Estimates, from a fitted model

Each compound, then its ML-estimated highest phonon frequency [cm-1]
BiAsO₃: 758
OsBi₂Fe₂Lu: 238
Sr₀.₃Eu₀.₇Mg₂Bi₂: 231
Ba₂MgO₆H₆: 3626
Ge₂CdN₂: 706
La2OF4: 515
Rb₆K₃Sb₁₃Se₃S₂₁: 348
MgAgCl₂O₈: 1126
CsLi2ZrHF8: 1109
CoNbSb (F4̄3m): 251
BaKCO₃F: 1428
ScKCs₂F₆: 493
Ga₆AlZr₁₀: 343
YNI: 829
OsTl₂Cl₆: 349
AlMnP₃SeO₁₃: 1240
H₅MnB: 2828
CuC3: 1850
Zr0.92Sn0.2Ga0.8: 273
LuKSe₂: 189
Rb2Gd2BTe9: 431
AlGaF₆ (R3̄): 680
SrNaCO₃F: 1491
SnRb₂Br₄: 138
NiSbS₃: 381
NiGd₂O₄: 677
Ca₃Ge₂O₇: 837
Cu0.8Fe0.2O: 627
Ta₄ErC₄: 730
KRbF2: 204
Bi₂CuS₄: 310
Pt₃K₆Br₁₀: 227